compound & space group & functional & SOC-induced conduction-band spin splitting [meV] \\
\hline
Ca$_{3}$Sc$_{2}$(TeO$_{3}$)$_{6}$ & R$\bar{3}$c & ML-r2SCAN + spin-orbit coupling & 0 \\
strontium scandium sulfide SrSc$_{2}$S$_{4}$ & Cmcm & ML-r2SCAN + spin-orbit coupling & 0 \\
calcium tin iodide Ca$_{4}$SnI$_{4}$ & C2/m & ML-r2SCAN + spin-orbit coupling & 0 \\
C12H16K2N12O16Mg & C2/m & ML-r2SCAN + spin-orbit coupling & 0 \\
Ra$_{2}$Ca$_{2}$SbAsO & P$\bar{1}$ & ML-r2SCAN + spin-orbit coupling & 0 \\
CdGaAsO & P6$_{3}$ & ML-r2SCAN + spin-orbit coupling & 0 \\
LiSbTeO6 & P-31c & ML-r2SCAN + spin-orbit coupling & 0 \\
hafnium thorium titanium oxide HfTh$_{2}$Ti$_{3}$O$_{12}$ & P$\bar{1}$ & ML-r2SCAN + spin-orbit coupling & 0 \\
SbOI2Cl & C2/m & ML-r2SCAN + spin-orbit coupling & 0 \\
C6H6N2O3 & P-1 & ML-r2SCAN + spin-orbit coupling & 0 \\
Pb$_{2}$Si$_{2}$O$_{7}$ & P$\bar{1}$ & ML-r2SCAN + spin-orbit coupling & 0 \\
CsBSe$_{2}$ & R$\bar{3}$c & ML-r2SCAN + spin-orbit coupling & 0 \\